Approximate values from a learned model for possibly hypothetical materials (not simulated directly).

formula  theory  remark  density [g/cm³]
Si₁₂W₈₈ metallic glass  ML-r²SCAN  a learned potential made the glass  16.65
a-Al₂₁Bi₆₂Se₁₇  ML-r2SCAN+rVV10  a learned potential made the glass  6.59
amorphous Al44K35Si17Sr4 oxide  ML-r2SCAN+rVV10  a learned potential made the glass  2.56
a-N₁₂Ni₃Ti₁₉W₆₆  ML-r²SCAN  a learned potential made the glass  14.95
amorphous Hf58Y42 oxynitride with 40% N  ML-r2SCAN+rVV10  a learned potential made the glass  7.83
amorphous Sb34S66  ML-r2SCAN+rVV10  a learned potential made the glass  3.83
amorphous Co65Ni29W6  ML-r²SCAN  a learned potential made the glass  9.87
a-Zr₀.₆₇Y₀.₂₂Ti₀.₁₁O₁.₈₉  ML-r2SCAN+rVV10  a learned potential made the glass  5.30
B₃₄Fe₅₆Nb₁₀ metallic glass  ML-r²SCAN  a learned potential made the glass  7.23
a-Si₀.₅₉Ge₀.₃₅Al₀.₀₆O₁.₉₇  ML-r2SCAN+rVV10  a learned potential made the glass  2.75
a-Ti₀.₈Hf₀.₂O₂  ML-r2SCAN+rVV10  a learned potential made the glass  5.16
a-Se₂₀Te₃₅Ti₄₅  ML-r2SCAN+rVV10  a learned potential made the glass  5.12